According to ML-RPBE, the (0 1 0) facet of orthorhombic Ba3Cd2Ge3 (barium cadmium germanide) (Cmcm, orthorhombic) has an adsorption energy of H by RPBE of 0.00 eV.